## CuCo3Sn6Se6 (R-3), (11-20) surface
ML-r2SCAN results
work function Φ: 4.66 eV